Compound, Space group, Theory, Ideal solar cell efficiency for a 0.5 μm thick absorber with direct absorption only [%]
K2SrBiSb, "Cmm2, orthorhombic", ML-r2SCAN+rVV10 shifted to the HSE06 gap, 18.8
La3Ge6N11, C2, ML-r2SCAN shifted to the HSE06 gap, 0.3
C14F16CuZr2O6, "P2_1/c, monoclinic", ML-r2SCAN+rVV10 shifted to the HSE06 gap, 0.3
Li2Hg(CS3)2, "C2/m, monoclinic", ML-r2SCAN shifted to the HSE06 gap, 6.9
BaRa7C8O24, "Imma, orthorhombic", ML-r2SCAN+rVV10 shifted to the HSE06 gap, 0.0
RaLaCl5, "C2/c, monoclinic", ML-r2SCAN+rVV10 shifted to the HSE06 gap, 0.0
K2BaI2F2, "I4/mmm, tetragonal", ML-r2SCAN+rVV10 shifted to the HSE06 gap, 0.0
RbKHfO3, "C2/c, monoclinic", ML-r2SCAN shifted to the HSE06 gap, 0.0
Co2Si2NiGe2O12, "C2, monoclinic", ML-r2SCAN+U shifted to the HSE06 gap, 11.6
La2Si2O7, P21/c, ML-r2SCAN+rVV10 shifted to the HSE06 gap, 0.0
HfMnInS3, "P2_1/m, monoclinic", ML-r2SCAN+rVV10 shifted to the HSE06 gap, 22.6
Sr3Y2O5Cl2, I4/mmm, ML-r2SCAN shifted to the HSE06 gap, 0.0
LuSc2O4, "P2_1/c, monoclinic", ML-r2SCAN shifted to the HSE06 gap, 23.3
RbAcSiSe4, "P2_1/m, monoclinic", ML-r2SCAN+rVV10 shifted to the HSE06 gap, 1.5
KBe4As3, "C2/m, monoclinic", ML-r2SCAN shifted to the HSE06 gap, 16.1
Sr2AlCrO4, "P-3m1, trigonal", ML-r2SCAN+U shifted to the HSE06 gap, 12.2
SrGeI4, "P2/m, monoclinic", ML-r2SCAN shifted to the HSE06 gap + spin-orbit coupling, 5.7
CaV6Pb3O20, Immm, ML-r2SCAN+U shifted to the HSE06 gap, 3.0
CoSI, "Pmmn, orthorhombic", ML-r2SCAN+rVV10 shifted to the HSE06 gap, 21.2
Fr2TlFeO4, "I-4, tetragonal", ML-r2SCAN+U shifted to the HSE06 gap, 7.4
Ba3UNbIn5P2O21, Cc, ML-r2SCAN shifted to the HSE06 gap, 0.0
InTlCaCl6, "P-1, triclinic", ML-r2SCAN+rVV10 shifted to the HSE06 gap, 0.0
Cu2MgSiSe4, "Pmn2_1, orthorhombic", ML-r2SCAN shifted to the HSE06 gap, 17.1
Ra2MnPuO6, P-1, ML-r2SCAN+U shifted to the HSE06 gap, 16.5